Machine-learning estimates, not calculations

P migration by the vacancy mechanism in Al (space group Fm-3m) (fcc, on Al's site, paired with a vacancy of Al) was studied in ML-predicted r2SCAN meta-GGA, where its migration barrier equals 0.88 eV.

Within ML-estimated HSE06 hybrid DFT, Li on Hf's site next to Sn on Hf's site in monoclinic HfO2 (space group P21/c) is found to have a binding energy (positive if they attract) (Fermi level at the conduction band's bottom) of -0.83 eV.

The B-Al pair (B_{Ga}–Al_{Ga}) in beta-Ga₂O₃ was studied in surrogate HSE06 hybrid DFT (remark: shallow levels aren't counted), where its transition level above valence band (+1/0) equals 0.62 eV.

Within ML-estimated HSE06 hybrid DFT, the Hf-F pair (Hf_{Mg}–F_{O}) in periclase (MgO) is found to have a binding energy (positive if they attract) (F_O(+1) + Hf_Mg(+2) → F_O–Hf_Mg(+3)) of -1.14 eV.

Within ML-predicted HSE06 hybrid DFT, the Li-K pair (Liᵢ–K_{B}) in h-BN is found to have a binding energy (positive if they attract) (between neutral defects) of 5.82 eV.

Within estimated HSE06 hybrid DFT, the Te-Mg pair (Te_{C}–Mg_{C}) in C (space group Fd-3m, No. 227) is found to have a binding energy (positive if they attract) (Fermi level at the conduction band's bottom) of 2.16 eV.

Within ML-estimated HSE06 hybrid DFT, Mg on Zn's site next to P on Zn's site in wurtzite ZnO (space group P63mc) (remark: shallow levels aren't counted) is found to have a transition level above valence band (+3/+1) of 1.74 eV.

Within surrogate HSE06 hybrid DFT, the Na-Te pair (Naᵢ–Te_{Sb}) in zincblende GaSb (space group F-43m, No. 216) is found to have a binding energy (positive if they attract) (Te_Sb(+1) + Na_i(+1) → Te_Sb–Na_i(+2)) of -0.27 eV.

Diffusion of O-site S via O vacancies in bixbyite Y₂O₃ (neutral) was studied in surrogate r2SCAN meta-GGA, where its migration barrier equals 2.95 eV.

Within ML-estimated HSE06 hybrid DFT, interstitial vanadium adjacent to a Ga-on-Si substitution in α-quartz SiO₂ (space group P3₂21, No. 154) (remark: shallow levels aren't counted) is found to have a transition level above valence band (+1/0) of 4.49 eV.

Within ML-HSE06 hybrid DFT, the N-Cl pair (Nᵢ–Cl_{O}) in Cu₂O (copper oxide) (space group Pn-3m, No. 224) is found to have a binding energy (positive if they attract) (Fermi level at the conduction band's bottom) of -0.4 eV.

Within estimated HSE06 hybrid DFT, the I-C pair (I_{O}–C_{O}) in cubic In₂O₃ (remark: shallow levels aren't counted) is found to have a transition level above valence band (+5/+3) of 1.81 eV.

Within ML-predicted HSE06 hybrid DFT, Sb on W's site next to interstitial vanadium (V, which isn't a vacancy) in 2H-WSe2 (space group P63/mmc) is found to have a binding energy (positive if they attract) (Fermi level at the valence band's top) of 0.83 eV.

Within ML-estimated HSE06 hybrid DFT, the vacancy-Se pair (V_{Hf}–Se_{O}) in HfZrO₄ (hafnium zirconium oxide) (space group Pc, No. 7) (ordered alloy) is found to have a binding energy (positive if they attract) (between neutral defects) of 5.52 eV.

Within ML-predicted r2SCAN meta-GGA, diffusion of Si-site Ga via Si vacancies in fluorite-type CoSi₂ is found to have a migration barrier of 1.92 eV.

Within surrogate r2SCAN meta-GGA, Pt interstitial migration in β-Si₃N₄ (+1 charge state) is found to have a migration barrier of 0.48 eV.

Within ML-estimated HSE06 hybrid DFT, Nb on Al's site next to Sn on Al's site in wurtzite AlN (space group P63mc) (remark: shallow levels aren't counted) is found to have a transition level above valence band (+3/+2) of 2.42 eV.

Sc on Si's site next to interstitial O in 4H-SiC (space group P63mc) was studied in ML-HSE06 hybrid DFT (remark: shallow levels aren't counted), where its transition level above valence band (-1/-3) equals 2.93 eV.

Na on Ga's site next to P on N's site in wurtzite GaN (space group P63mc) was studied in ML-predicted HSE06 hybrid DFT, where its binding energy (positive if they attract) (Na_Ga(0) + P_N(0) → Na_Ga–P_N(0)) equals 1.15 eV.

The Cl-Al pair (Clᵢ–Al_{In}) in cubic InP (space group F-43m, No. 216) was studied in estimated HSE06 hybrid DFT (remark: shallow levels aren't counted), where its transition level above valence band (+1/-1) equals 0.89 eV.

Ag migration by the vacancy mechanism in ZnTe (space group F-43m) (zinc-blende, on Zn's site, paired with a vacancy of Zn, charge -2) was studied in ML-r2SCAN meta-GGA, where its migration barrier equals 1.2 eV.

Within ML-estimated r2SCAN meta-GGA, Co interstitial migration in garnet Y₃Al₅O₁₂ (+1 charge state) is found to have a migration barrier of 0.74 eV.

The Sc-C pair (Sc_{La}–C_{O}) in A-type La₂O₃ was studied in ML-predicted HSE06 hybrid DFT (remark: shallow levels aren't counted), where its transition level above valence band (+6/+4) equals 2.45 eV.

The S-B pair (S_{O}–B_{Si}) in Si₂N₂O (space group Cmc2₁, No. 36) was studied in ML-HSE06 hybrid DFT, where its binding energy (positive if they attract) (B_Si(-1) + S_O(0) → B_Si–S_O(-1)) equals 0.71 eV.

C interstitial migration in diamond-cubic Ge (-2 charge state) was studied in ML-r2SCAN meta-GGA, where its migration barrier equals 0.64 eV.

Cl interstitial migration in diamond-cubic Si (-1 charge state) was studied in ML-predicted HSE06 hybrid DFT, where its migration barrier equals 1.24 eV.

The Cu-Se pair (Cuᵢ–Se_{O}) in alpha-Al₂O₃ was studied in estimated HSE06 hybrid DFT, where its binding energy (positive if they attract) (Se_O(+2) + Cu_i(+3) → Se_O–Cu_i(+5)) equals -1.42 eV.

Within ML-predicted HSE06 hybrid DFT, the F-C pair (Fᵢ–Cᵢ) in HfSiO₄ (space group I4₁/amd, No. 141) is found to have a binding energy (positive if they attract) (Fermi level at mid-gap) of 1.29 eV.

S on O's site next to Se on O's site in rutile TiO2 (space group P42/mnm) was studied in estimated HSE06 hybrid DFT, where its binding energy (positive if they attract) (S_O(+4) + Se_O(+2) → S_O–Se_O(+6)) equals 0.53 eV.

The Sn-As pair (Sn_{O}–As_{Sn}) in alpha-SnO was studied in estimated HSE06 hybrid DFT (remark: shallow levels aren't counted), where its transition level above valence band (+3/+1) equals 0.42 eV.

Ba on Zr's site next to Re on Zr's site in monoclinic ZrO2 (space group P21/c) was studied in ML-predicted HSE06 hybrid DFT (remark: shallow levels aren't counted), where its transition level above valence band (-2/-3) equals 5.1 eV.

Within surrogate HSE06 hybrid DFT, Si on As's site next to interstitial Cl in CuAu-I ordered InGaAs2 (space group P-4m2) (an ordered alloy) is found to have a binding energy (positive if they attract) (Fermi level at the conduction band's bottom) of 0.4 eV.